## Ga0.58Ge0.42O1.71 glass
ML-r²SCAN results
remark: a learned potential made the glass
DC dielectric constant: 9.7

## LaTiSiOxNy glass (La:Ti:Si = 42:42:16, O:N = 77:23)
ML-r²SCAN results
remark: a learned potential made the glass
DC dielectric constant: 23.1